# Predictions of a model fitted to DFT for known or invented materials

Crystal & Functional & Gibbs free energy of grain boundary segregation [eV] \\
\hline
nitrogen in iridium at 550 K & ML-r2SCAN meta-GGA & -1.19 \\
nitrogen in nickel at 400 K & ML-r2SCAN meta-GGA & -0.93 \\
Mo in Ir at 750 K & ML-r2SCAN meta-GGA & -0.15 \\
manganese in aluminum at 800 K & ML-r2SCAN meta-GGA & -0.09 \\